Provenance: each value below was estimated by a machine-learned model emulating the named method, and none was calculated or measured. Some random noise has been added.

If ML-r²SCAN is used for an interface holding 8.4e14 atoms/cm² of nitrogen between Pd(111) and MgAl₂O₄(001) (remark: not checked against measurements), the resulting interfacial work of separation (both surfaces relaxed, impurity retained by the one that binds it more strongly) is 0.1 J m-2.
The relaxed interfacial work of separation that ML-r2SCAN+rVV10 assigns to TiAl(101)/Al-ended V₂AlC(0001) with 8.9 atoms of carbon per square nanometre between film and substrate (remark: this method has passed no lab check, and failed one on pairs that react) is about 3.05 J m-2.
The ML-r2SCAN+rVV10 number for the relaxed separation energy per unit area of the Ag(111)-on-Ta-ended tungsten carbide-structured TaN(0001) interface carrying 9.6 atoms/nm² of nitrogen (remark: this method has passed no lab check, and failed one on pairs that react) is 1.2 J m-2.
Method: ML-r²SCAN; property: impurity-modified work of separation; structure: Ca(111) deposited over hydrogen at a dose of 6.5e14 cm^-2 on B-ended W₂B(001) (remark: not checked against measurements); value: 1.5 J m-2.
System: LaPO₄(010) covered first with 12.4 atoms of oxygen per square nanometre and then with Sb(0001) (remark: this method failed a lab check: a work of adhesion's change between two substrates); functional: ML-r2SCAN+rVV10; work of separation (relaxed separated slabs minus the joined interface, per unit area, with the impurity on its preferred side): 0.3 J m-2.
The ML-r²SCAN data give the relaxed film-substrate work of separation for a layer of Cu(001) on a substrate of Ta₃N₅(110) with 8.9 atoms of boron per square nanometre sandwiched between them (remark: not checked against measurements) as 1.27 J m-2.
